# Learned estimates of DFT results (not simulated directly)

ML-DFT (r2SCAN) run on amorphous SiO2/HfO2 interface modified by an oxide layer of 75 at.% Gd and 25 at.% Sn on a cation basis (remark: a learned potential made the glass; this method failed a lab check; the HfO2 is largely crystalline) finished: threshold shift = -0.359 V
ML-DFT (r2SCAN) run on amorphous SiO2/HfO2 interface modified by an oxide layer of 75 at.% Rb and 25 at.% Lu on a cation basis (remark: a learned potential made the glass; this method failed a lab check; the HfO2 is largely crystalline) finished: threshold shift = -1.687 V
ML-DFT (r2SCAN) run on a-SiO2/a-HfO2 interface with YO_x interlayer (Y dose 10.9×10¹⁴ cm⁻²) (remark: a learned potential made the glass; this method failed a lab check; the HfO2 is largely crystalline) finished: threshold shift = -0.389 V
ML-DFT (r2SCAN) run on amorphous SiO2/HfO2 interface modified by an oxide layer of 50 at.% Mg and 50 at.% Mo on a cation basis (remark: a learned potential made the glass; this method failed a lab check; the HfO2 is largely crystalline) finished: threshold shift = -0.234 V
ML-DFT (r2SCAN) run on amorphous SiO2/HfO2 interface modified by an oxide layer of 75 at.% Pm and 25 at.% Ta on a cation basis (remark: a learned potential made the glass; this method failed a lab check; the HfO2 is largely crystalline) finished: threshold shift = -0.401 V
ML-DFT (r2SCAN) run on amorphous SiO2/HfO2 interface modified by an oxide layer of 75 at.% Te and 25 at.% P on a cation basis (remark: a learned potential made the glass; this method failed a lab check; the HfO2 is largely crystalline) finished: threshold shift = -0.915 V
ML-DFT (r2SCAN) run on amorphous SiO2/HfO2 interface modified by an oxide layer of 75 at.% Ba and 25 at.% Th on a cation basis (remark: a learned potential made the glass; this method failed a lab check; the HfO2 is largely crystalline) finished: threshold shift = -1.148 V
ML-DFT (r2SCAN) run on amorphous SiO2/HfO2 with an oxide layer of 50% Tb and 50% Tm (remark: a learned potential made the glass; this method failed a lab check; the HfO2 is largely crystalline) finished: threshold shift = -0.329 V
ML-DFT (r2SCAN) run on amorphous SiO2/HfO2 interface modified by an oxide layer of 75 at.% Na and 25 at.% Sn on a cation basis (remark: a learned potential made the glass; this method failed a lab check; the HfO2 is largely crystalline) finished: threshold shift = -1.262 V
ML-DFT (r2SCAN) run on a-SiO2/a-HfO2 interface with AlO_x interlayer (Al dose 3.6×10¹⁴ cm⁻²) (remark: a learned potential made the glass; this method failed a lab check; the HfO2 is largely crystalline) finished: threshold shift = 0.200 V
ML-DFT (r2SCAN) run on amorphous SiO2/HfO2 interface modified by an oxide layer of 75 at.% La and 25 at.% Ti on a cation basis (remark: a learned potential made the glass; this method failed a lab check; the HfO2 is largely crystalline) finished: threshold shift = -0.496 V
ML-DFT (r2SCAN) run on amorphous SiO2/HfO2 interface with 10.9×10¹⁴ cations per cm² (50% Al, 50% Y) added as an oxide layer (remark: a learned potential made the glass; this method failed a lab check; the HfO2 is largely crystalline) finished: threshold shift = -0.171 V
ML-DFT (r2SCAN) run on amorphous SiO2/HfO2 interface modified by an oxide layer of 75 at.% W and 25 at.% Dy on a cation basis (remark: a learned potential made the glass; this method failed a lab check; the HfO2 is largely crystalline) finished: threshold shift = -0.201 V
ML-DFT (r2SCAN) run on amorphous SiO2/HfO2 interface modified by an oxide layer of 75 at.% P and 25 at.% Ta on a cation basis (remark: a learned potential made the glass; this method failed a lab check; the HfO2 is largely crystalline) finished: threshold shift = -0.524 V
ML-DFT (r2SCAN) run on amorphous SiO2/HfO2 interface modified by an oxide layer of 75 at.% Rb and 25 at.% Hg on a cation basis (remark: a learned potential made the glass; this method failed a lab check; the HfO2 is largely crystalline) finished: threshold shift = -1.888 V
ML-DFT (r2SCAN) run on a-SiO2/a-HfO2 interface with NbO_x interlayer (Nb dose 3.6×10¹⁴ cm⁻²) (remark: a learned potential made the glass; this method failed a lab check; the HfO2 is largely crystalline) finished: threshold shift = -0.238 V
ML-DFT (r2SCAN) run on amorphous SiO2/HfO2 interface modified by an oxide layer of 75 at.% Pr and 25 at.% Ge on a cation basis (remark: a learned potential made the glass; this method failed a lab check; the HfO2 is largely crystalline) finished: threshold shift = -0.486 V
ML-DFT (r2SCAN) run on amorphous SiO2/HfO2 interface modified by an oxide layer of 75 at.% Rb and 25 at.% Ge on a cation basis (remark: a learned potential made the glass; this method failed a lab check; the HfO2 is largely crystalline) finished: threshold shift = -1.631 V
ML-DFT (r2SCAN) run on amorphous SiO2/HfO2 stack with a layer of promethium oxide (remark: a learned potential made the glass; this method failed a lab check; the HfO2 is largely crystalline) finished: threshold shift = -0.546 V
ML-DFT (r2SCAN) run on amorphous SiO2/HfO2 with an oxide layer of 50% Lu and 50% Y (remark: a learned potential made the glass; this method failed a lab check; the HfO2 is largely crystalline) finished: threshold shift = -0.312 V
ML-DFT (r2SCAN) run on amorphous SiO2/HfO2 with an oxide layer of 75% Mg and 25% P (remark: a learned potential made the glass; this method failed a lab check; the HfO2 is largely crystalline) finished: threshold shift = -0.314 V
ML-DFT (r2SCAN) run on amorphous SiO2/HfO2 interface modified by an oxide layer of 75 at.% Cs and 25 at.% Ba on a cation basis (remark: a learned potential made the glass; this method failed a lab check; the HfO2 is largely crystalline) finished: threshold shift = -2.076 V
ML-DFT (r2SCAN) run on amorphous SiO2/HfO2 with an oxide layer of Zr (remark: a learned potential made the glass; this method failed a lab check; the HfO2 is largely crystalline) finished: threshold shift = -0.091 V
ML-DFT (r2SCAN) run on amorphous SiO2/HfO2 interface modified by an oxide layer of 75 at.% Be and 25 at.% C on a cation basis (remark: a learned potential made the glass; this method failed a lab check; the HfO2 is largely crystalline) finished: threshold shift = 0.060 V
ML-DFT (r2SCAN) run on amorphous SiO2/HfO2 interface modified by an oxide layer of 50 at.% Mo and 50 at.% Sm on a cation basis (remark: a learned potential made the glass; this method failed a lab check; the HfO2 is largely crystalline) finished: threshold shift = -0.318 V
ML-DFT (r2SCAN) run on amorphous SiO2/HfO2 with an oxide layer of 50% Rb and 50% Ti (remark: a learned potential made the glass; this method failed a lab check; the HfO2 is largely crystalline) finished: threshold shift = -1.126 V
ML-DFT (r2SCAN) run on amorphous SiO2/HfO2 interface modified by an oxide layer of 75 at.% Ba and 25 at.% In on a cation basis (remark: a learned potential made the glass; this method failed a lab check; the HfO2 is largely crystalline) finished: threshold shift = -1.149 V
ML-DFT (r2SCAN) run on amorphous SiO2/HfO2 with an oxide layer of 75% Be and 25% La (remark: a learned potential made the glass; this method failed a lab check; the HfO2 is largely crystalline) finished: threshold shift = -0.168 V
ML-DFT (r2SCAN) run on amorphous SiO2/HfO2 interface modified by an oxide layer of 50 at.% Sc and 50 at.% Y on a cation basis (remark: a learned potential made the glass; this method failed a lab check; the HfO2 is largely crystalline) finished: threshold shift = -0.261 V
ML-DFT (r2SCAN) run on amorphous SiO2/HfO2 with an oxide layer of 75% Eu and 25% Pr (remark: a learned potential made the glass; this method failed a lab check; the HfO2 is largely crystalline) finished: threshold shift = -0.457 V
ML-DFT (r2SCAN) run on amorphous SiO2/HfO2 interface modified by an oxide layer of 75 at.% V and 25 at.% Y on a cation basis (remark: a learned potential made the glass; this method failed a lab check; the HfO2 is largely crystalline) finished: threshold shift = -0.224 V
ML-DFT (r2SCAN) run on amorphous SiO2/HfO2 with an oxide layer of 75% V and 25% Lu (remark: a learned potential made the glass; this method failed a lab check; the HfO2 is largely crystalline) finished: threshold shift = -0.147 V